ML-DFT-r2SCAN gives orthorhombic ZnSb2O3Cl2 in Pnma an effective mass (holes) of 2.88 m_0. ML-r²SCAN+rVV10 gives melt-quenched amorphous (HfO2)0.917(La2O3)0.042(CaO)0.042 (remark: a learned potential made the glass) a gravimetric density of 8.98 g/cm^3.